Rough figures, taken from calculations and perturbed at random

C (Fd-3m), first-neighbour pair formed by interstitial H and Mg on the C sublattice; approximate HSE06; ε(0/-1) above the valence band maximum 2.05 eV
monoclinic ZrO2, Ca_Zr-Nb_Zr complex; approximate HSE06; E(-2/-3) − E_VBM 5.03 eV
diamond cubic Si (Fd-3m), As_Si-Pt_Si pair; approximate HSE06; energy of the +1/0 transition above the valence band top 0 eV
bulk 2H-MoS2, V_S vacancy beside substitutional P on the S sublattice; approximate HSE06 (remark: P_S–v_S(-2) has its parts in two layers; P_S–v_S(-3) has its parts in two layers); transition level above valence band (-2/-3) 1.16 eV
HfZrO4 (Pc), complex of Sr at a Hf site and Y on the Zr site, an ordered alloy; approximate HSE06 (remark: the host may rearrange around Sr_Hf–Y_Zr(+1); the host may rearrange around Sr_Hf–Y_Zr(0)); ε(+1/0) referenced to the valence band edge 0.34 eV
monoclinic HfO2, Mg on the Hf site paired with a Sn atom occupying a Hf site; approximate HSE06 (remark: the host may rearrange around Mg_Hf–Sn_Hf(+2); the host may rearrange around Mg_Hf–Sn_Hf(+1); a lower state of Mg_Hf–Sn_Hf(+1) may be missing); +2/+1 level relative to the VBM 0.55 eV
cubic Y2O3 (Ia-3), Hf_Y substitutional defect adjacent to the Zr_Y substitutional defect; approximate HSE06 (remark: at or just beyond a band edge in HSE06); (-1/-2) level measured from the valence band maximum 5.8 eV
cubic GaP, Ga vacancy; approximate HSE06 (remark: v_Ga can rearrange into a lower defect); 0/-1 level, VBM-referenced 0.67 eV
hafnon (HfSiO4), interstitial H and P occupying one Si site on neighbouring sites; approximate HSE06; 0/-2 thermodynamic level (from VBM) 5.88 eV
InGaZnO4 (P2/m), W_In substitution beside a Hf atom occupying an In site, an ordered alloy; approximate HSE06 (remark: Hf_In–W_In(+4) may not be converged); transition level above valence band (+4/+3) 1.98 eV
zinc-blende GaAs, Ga vacancy beside the As vacancy; approximate HSE06; transition level above valence band (+1/0) -0.13 eV
hexagonal La2O3 (P-3m1), Y-on-La substitution and Al on the La sublattice side by side; approximate HSE06 (remark: the host may rearrange around Al_La–Y_La(+1)); +1/0 charge-state transition energy above the VBM 0.37 eV
bixbyite In2O3, Al on In's site next to N on O's site; approximate HSE06; transition level above valence band (0/-1) 1.78 eV
4H-SiC, Cl_C-Sc_Si complex; approximate HSE06; position of the 0/-1 level above the VBM 3.6 eV
zinc-blende GaSb, first-neighbour pair formed by the Sb monovacancy and the H_i defect; approximate HSE06 (remark: v_Sb–H_i(-1) can rearrange into a lower defect; v_Sb–H_i(-3) can rearrange into a lower defect; v_Sb–H_i can rearrange into a lower defect; at or just beyond a band edge in HSE06); ε(-1/-3) above the valence band maximum 0.83 eV
wurtzite GaN (P63mc), H_i interstitial beside an extra, interstitial fluorine atom; approximate HSE06 (remark: F_i–H_i can rearrange into a lower defect); transition level above valence band (+1/0) -0.34 eV